A fitted model's guesses for real and hypothetical materials (not simulated directly):

Task: estimate the ML-r2SCAN meta-GGA result for Rb3Sr2Zn3F13 (Pm, no. 6).
Answer: formation energy -3.19 eV atom⁻¹

Q: What does ML-r2SCAN meta-GGA give for Ca2Pd3Si (R-3m, no. 166)?
A: The formation energy is -0.80 eV atom⁻¹.